Estimates, from a fitted model

Columns: ML-estimated atomic volume Ω [Å³]; ML-estimated formation energy [eV/atom]
SrTh₂S₅ | 23.7, -2.3
U₂Cr₂Cl₂O₁₇ | 16.49, -1.7
GdUH₉Se₂O₁₃ | 11.47, -1.6
YU₂Fe₂ | 19.39, -0.05
ZnHg(SThN)₄ | 19.32, -1.8
Rb₂U₂S₃O₁₆ | 15.18, -2.3
UBr₄O₁₅ | 16.36, -0.49
UAsCS5 | 24.3, -0.66